A fitted model's guesses for materials that may not exist (not calculations).

Formula  Symmetry  Functional  Intrinsic resistivity at 300 K [μΩ cm]
MnNi$_{12}$Sn$_{3}$  R$\bar{3}$m, No. 166  ML-r²SCAN  20.9